Learned estimates of DFT results for materials that may not exist (not calculations):

We ran ML-DD-RSH-CAM on a Se vacancy in monoclinic ScAsSe3 (space group P2_1/c) (remark: further charges may be stable) and found that its charge-state transition level (+/0) referenced to the VBM is 0.7 eV. We ran ML-r2SCAN+rVV10 on In(101) bonded to IrO2(101) (remark: this method failed a lab check) and found that its ideal work of separation (W_sep) is 2.1 J m-2. We ran ML-r2SCAN+rVV10 on Ru(0001) bonded to S-terminated Ti2SC(0001) (remark: this method failed a lab check) and found that its ideal work of separation (W_sep) is 2.7 J m-2. When MgBe3Se4 (space group Fdd2) is calculated with ML-r2SCAN+rVV10, the incompressibility is 71 GPa. We ran ML-PBEsol on cubic InTl3 (space group Pm-3m) and found that its shear modulus is 6 GPa. We ran ML-r2SCAN+U on Pb3Ni2O6 (space group R-3c) and found that its CBM effective mass is 1.4 m_0. We ran ML-r2SCAN+rVV10 on Be/Zn site exchange in cubic ZnBe3Te4 (space group P-43m) (charge: 0) and found that its swap energy ΔE_swap for two nearby atoms is 0.0 eV. When Ge/Sr site exchange in rhombohedral Sr2SnGeTe4 (space group R-3m) (charge: 0) is calculated with ML-r2SCAN+rVV10, the swap energy ΔE_swap for two nearby atoms is 0.1 eV. When rhombohedral TmBiTe3(0001) (space group R-3m) is calculated with ML-r2SCAN+U+rVV10, the surface energy is 0.1 J m-2. We ran ML-r2SCAN on a neutral Pt vacancy in PtF4 (space group P2/c) (Pt-rich) and found that its E_form is 8.3 eV. When tetragonal Al4V2O11 (space group P-42_1m) is calculated with ML-r2SCAN, the incompressibility is 152 GPa. We ran ML-r2SCAN on the RhSi–F-terminated diamond(110) interface and found that its areal energy density of the interface is -3.0 J m-2. When the (31-1) surface plane of monoclinic Ca2HgO2(O2) (space group C2/m) (from the bulk band edges) is calculated with ML-HSE06, the ionization potential is 6.0 eV. We ran ML-r2SCAN with HSE06's shift on amorphous P61Sr39 oxide (remark: a learned potential made the glass; this method failed a lab check) and found that its estimated Eg (Tauc) is 6.9 eV. We ran ML-r2SCAN+rVV10 on a-Nb0.63Si0.32Ta0.05O2.34 (remark: a learned potential made the glass) and found that its ρ is 3.7 g/cc. When the (20-1) surface of Cs2WO3(SeO3) (space group P21/m) is calculated with ML-r2SCAN, the ionization potential is 5.3 eV. When GeSb2Te4(0001) on a MgB7(011) substrate is calculated with ML-r2SCAN+rVV10 with HSE06 band edges, the VBO (GeSb2Te4 − MgB7) is 0.8 eV. We ran ML-r2SCAN+rVV10 on a film of KMgF3(100) on Ba2HfS4(001), lattice match 2 (remark: this method failed a lab check) and found that its separation work is 0.7 J m-2. We ran ML-r2SCAN+rVV10 on a film of Sr3BiN(110) on Co2AlSi2(0001) (remark: this method failed a lab check) and found that its separation work is 1.0 J m-2. When tetragonal Pt2Nb2Rh2TlIn (space group P-4m2) is calculated with ML-HSE06, the estimated energy gap is 0.0 eV. When Ge/In0.8125Ga0.1875P on InP(110) is calculated with ML-HSE06 with spin–orbit coupling (remark: this method failed a lab check), the VBO (Ge − In0.8125Ga0.1875P) is 1.0 eV. When K5SnBi2Cl (space group P21/c) (temperature: 300) is calculated with ML-r2SCAN+rVV10, the average LTC at 300 K excluding isotope scattering, from r2SCAN Boltzmann transport calculations is 0.4 W/(m K). When a-In0.68Mg0.32O1.34 is calculated with ML-r2SCAN+rVV10 (remark: a learned potential made the glass), the formation energy is -2.1 eV per atom. We ran ML-r2SCAN on the RhSn2–InAlAs2(001) interface and found that its areal energy density of the interface is 0.9 J m-2. We ran ML-r2SCAN on the a-Al2O3–IrRe interface, with 7 O/nm² at the interface (remark: a learned potential made the glass) and found that its unrelaxed work of separation is 1.6 J m-2. When Sb on Sn's site in BaSnO3 (space group Pm-3m) is calculated with ML-HSE06 (remark: further charges may be stable), the charge-state transition level (+/0) referenced to the VBM is 2.6 eV. We ran ML-r2SCAN on triclinic BiZn2PO6 (space group P-1) and found that its static relative permittivity is 16. When hexagonal Sc3TcN4 (space group P6_3/mmc) is calculated with ML-r2SCAN, the estimated energy gap is 0.0 eV. When Fe/Sn site exchange in tetragonal YbFe2Sn2 (space group I4/mmm) (charge: 0) is calculated with ML-r2SCAN, the swap energy ΔE_swap for two nearby atoms is 1.7 eV. We ran ML-r2SCAN on tetragonal Pt4CuAu (space group P4/mmm) and found that its estimated energy gap is 0.0 eV. We ran ML-r2SCAN on the a-HfO2–CoCr interface (remark: a learned potential made the glass; this method failed a lab check) and found that its effective work function (EWF) is 4.1 eV. We ran ML-HSE06 with spin–orbit coupling on InAs0.625P0.375/In0.625Ga0.375As0.75Sb0.25 on GaAs0.25Sb0.75(110) (remark: this method failed a lab check) and found that its CBO (In0.625Ga0.375As0.75Sb0.25 − InAs0.625P0.375) is 0.0 eV.